Estimates from a network trained on simulations for real and hypothetical materials (not simulated directly)

With ML-DFT-r2SCAN, we obtain for monoclinic Au₄CrZn₂HoS₈ [C2] a bulk modulus of 55 GPa.
Calculations on tetragonal InHg₂CuTe₄ [I4̄2m] with ML-r2SCAN+rVV10 yield a bulk modulus of 46.8 GPa.
With ML-DFT-r2SCAN, we obtain for orthorhombic V₆FN₃ [Pmm2] a bulk modulus of 243 GPa.
With ML-DFT-r2SCAN, we obtain for orthorhombic SnReAc₂ [Pmma] a bulk modulus of 53 GPa.
With ML-r2SCAN+rVV10, we obtain for tetragonal HfY₂MgTe₆ [I4₁/amd] a bulk modulus of 40.2 GPa.
With ML-r2SCAN+rVV10, we obtain for monoclinic Sn₂Rb₂Te₃ [C2/c] a bulk modulus of 15.3 GPa.
With ML-DFT-r2SCAN, we obtain for hexagonal RuNb₃Ti₂ [P6₃/mmc] a bulk modulus of 175 GPa.
With ML-r2SCAN+U, we obtain for trigonal Nb₂NiBa₃O₉ [P3̄m1] a bulk modulus of 151 GPa.
With ML-r2SCAN+rVV10, we obtain for trigonal PbHg₂K₃Cl₉ [P3̄m1] a bulk modulus of 32.6 GPa.
With ML-r2SCAN+rVV10, we obtain for orthorhombic SnPbSr₄Ba₂O₂ [Cmmm] a bulk modulus of 44.8 GPa.
Calculations on monoclinic Cu₃MnSc₃Si₃S₁₀ [P2/c] with ML-r2SCAN+rVV10 yield a bulk modulus of 72 GPa.
With ML-DFT-r2SCAN, we obtain for Zr4GaAlCu2 [P-6m2] a bulk modulus of 114 GPa.
Calculations on orthorhombic SnSrOTe [Pnma] with ML-r2SCAN+rVV10 yield a bulk modulus of 35.7 GPa.
With ML-r2SCAN+U, we obtain for Na4SrFe3(PO4)4 [P-1] a bulk modulus of 81 GPa.
Calculations on cubic Ir₈Co₈Sc₆Ge₇ [Fm3̄m] with ML-DFT-r2SCAN yield a bulk modulus of 185 GPa.
With ML-DFT-PBEsol, we obtain for Mg2Ni7 [C2/m] a bulk modulus of 158 GPa.